ML estimates for known or invented materials (not simulated directly).

Im-3m Fe(110) on P-3m1 CaO2H2(0001); ML-r2SCAN+rVV10 with HSE06 band edges (remark: this method failed a lab check); n-type Schottky barrier 2.93 eV
RbLiSc2Te3Se [C2/m, no. 12], 300 K; ML-DFT-r2SCAN; lattice thermal conductivity without isotope scattering 1.70 W/(m K)
amorphous Al63Ta29Si8 oxide; ML-DFT-r2SCAN (remark: a learned potential made the glass); ΔE_form -3.05 eV/atom
Ag2Ni3(HPO4)(PO4)2 [Ima2, no. 46]; ML-r2SCAN+U and HSE06; static relative permittivity 8.8
CuZn(110)/SrHfO3(001) (orthorhombic perovskite type); ML-r2SCAN+rVV10 with HSE06 band edges; n-type Schottky barrier 2.17 eV
MgCl2(0001) [P-3m1]/Po(100) [Pm-3m] interface; ML-r2SCAN+rVV10 (remark: this method failed a lab check); ideal work of separation (W_sep) 0.20 J m⁻²
c-BN(001)–IrSi interface; ML-DFT-r2SCAN; interfacial energy 4.03 J m⁻²
amorphous In59B34Ge7 oxide; ML-r2SCAN+rVV10 (remark: a learned potential made the glass); per-atom formation energy -2.05 eV/atom
a-SiO2/a-HfO2 interface with V–Ti oxide interlayer (cation ratio 50:50); ML-DFT-r2SCAN (remark: a learned potential made the glass; this method failed a lab check; the HfO2 is largely crystalline); ΔVt -0.207 V
technetium iron silicide (Tc20FeSi42) [C2/m, no. 12]; ML-DFT-r2SCAN; bulk elastic modulus 224 GPa
vanadium molybdenum oxide (V2Mo2O11) [R-3m, no. 166]; ML-DFT-HSE06; predicted band gap Eg 1.96 eV
CdB2GeN4 [I-42m, no. 121], neutral N-site vacancy, at the N-rich extreme; ML-DFT-r2SCAN; formation enthalpy 2.55 eV
La0.5Bi0.5ScO3/LaScO3 on KTaO3(001); an ML model of a dielectric-dependent hybrid with spin–orbit coupling (remark: this method failed a lab check); conduction band offset ΔEc (positive if lower in La0.5Bi0.5ScO3) 1.51 eV
niobium cobalt palladium oxide (Nb4Co5PdO17) [C2/m, no. 12]; ML-r2SCAN+U; predicted band gap Eg 1.09 eV
MgCoGe2Pt2Rh2 [P4mm, no. 99]; ML-DFT-r2SCAN; bulk elastic modulus 188 GPa
ytterbium phosphide (YbP12) [Fm-3m, no. 225]; ML-DFT (LDA); shear modulus μ 31.8 GPa
a-SiO2/a-HfO2 interface with Pm–Ca oxide interlayer (cation ratio 75:25); ML-DFT-r2SCAN (remark: a learned potential made the glass; this method failed a lab check; the HfO2 is largely crystalline); ΔVt -0.666 V
Sc(0001)/Pt2Si(100) (ThH2 type); ML-r2SCAN+rVV10 (remark: this method failed a lab check); separation work 4.35 J m⁻²
amorphous In32Se56Te12; ML-r2SCAN+rVV10 (remark: a learned potential made the glass); per-atom formation energy -0.44 eV/atom
silicon yttrium titanium oxide glass (Y/(Si+Y+Ti) = 0.34, Ti/(Si+Y+Ti) = 0.07); ML-DFT-r2SCAN (remark: a learned potential made the glass); ΔE_form -3.24 eV/atom
In0.5625Al0.1875Ga0.25As/AlAs0.25Sb0.75 on InP(001); ML-HSE06 with spin–orbit coupling (remark: this method failed a lab check); conduction band offset ΔEc (positive if lower in In0.5625Al0.1875Ga0.25As) 0.73 eV
Cr2FePt9 intermetallic [P4/mmm, no. 123]; ML-DFT-r2SCAN; Drude plasma frequency 4.50 eV
titanium vanadium gallium carbide (Ti2V2GaC3) [P6_3/mmc, no. 194]; ML-DFT-r2SCAN; predicted band gap Eg 0.00 eV
rhodium hydride (RhH3) [P4/nmm, no. 129]; ML-DFT-r2SCAN; Drude plasma frequency 4.56 eV